Pm-3n V3Sb(100) on Pnna GeAsSe(001) | ML-r2SCAN+rVV10 with HSE06 band edges (remark: this method failed a lab check) | electron barrier: 1.39 eV
Ta2NbZn [P21/m], Zn and Nb on each other's sites, charge: 0 | ML-DFT-r2SCAN | energy to exchange two nearby atoms: 0.67 eV
AgNbO3/PbSn0.5Ti0.5O3 heterostructure, coherently strained to (001)-oriented LaScO3 | an ML model of a dielectric-dependent hybrid + SOC (remark: this method failed a lab check) | electron barrier from the first layer into the second: 0.91 eV
ZnHg3S4 [I-42m] | ML-r2SCAN+rVV10 | bulk modulus: 67 GPa